These calculated values have been blurred a little, so none is exact

3C-SiC, C vacancy in the first coordination shell of an interstitial H atom by approximate HSE06 (remark: the atom fills the vacancy) → E(+3/+1) − E_VBM 0.81 eV
Cu (Fm-3m), Ag(Cu) diffusing via V(Cu), fcc by approximate r2SCAN → migration enthalpy (in all three dimensions) 0.65 eV